| Formula | Space group | Theory | vib. free energy (298 K) [meV atom⁻¹] |
|---|---|---|---|
| MnC3O3F | Fmmm | ML-r²SCAN+rVV10 | 71 |
| MgVAsO<sub>6</sub> | #163 | ML-r²SCAN+U | 60 |
| TaMo2C2 | P-3m1 | ML-r²SCAN | 36 |
| K2Cd3Te4 | Ibam | ML-r²SCAN+rVV10 | -74 |
| SrMg<sub>2</sub>S<sub>3</sub> | #19 | ML-r²SCAN | -5 |
| RbRuO4 | I41/a | ML-r²SCAN | 7 |
| PrY7O12 | I212121 | ML-r²SCAN | 31 |
| Zn<sub>2</sub>Cr<sub>4</sub>B<sub>3</sub> | #70 | ML-r²SCAN | 36 |
| Ba2Pt(AsO4)2 | P-1 | ML-r²SCAN+U | 27 |
| Cs<sub>2</sub>NaBi<sub>3</sub>Se<sub>3</sub>O<sub>3</sub> | #2 | ML-r²SCAN | -44 |
| Sc<sub>2</sub>MnGa<sub>2</sub>Ir<sub>3</sub>O<sub>12</sub> | #43 | ML-r²SCAN+U | 44 |
| Sr2Zn2O2TeSe | Pnna | ML-r²SCAN | -19 |
| NbO(PO<sub>4</sub>) (niobium oxyphosphate) | #33 | ML-r²SCAN | 65 |
| MgHfS<sub>2</sub> | #194 | ML-r²SCAN+rVV10 | 8 |
| K<sub>2</sub>RbFe<sub>2</sub>F<sub>9</sub> | #194 | ML-r²SCAN+U | -4 |
| BaCu(SeO<sub>3</sub>)<sub>2</sub> | #15 | ML-r²SCAN | 21 |
| Ba<sub>2</sub>ZnO<sub>3</sub> | #164 | ML-r²SCAN | -11 |
| MgIn<sub>3</sub>SnP<sub>5</sub> | #1 | ML-r²SCAN+rVV10 | -8 |
| Pr<sub>6</sub>Ga<sub>11</sub>NbO<sub>28</sub> | #199 | ML-r²SCAN | 37 |
| Cd<sub>7</sub>Si<sub>2</sub>Hg<sub>9</sub>Te<sub>12</sub>S<sub>8</sub> | #31 | ML-r²SCAN+rVV10 | -59 |
| NaSO<sub>4</sub> | #2 | ML-r²SCAN | 59 |
| Er<sub>3</sub>(InO<sub>3</sub>)Se<sub>3</sub> | #2 | ML-r²SCAN | -9 |
| LaTeO4F | C2/m | ML-r²SCAN | 15 |
| CaAu<sub>3</sub>Ga | #205 | ML-r²SCAN | -64 |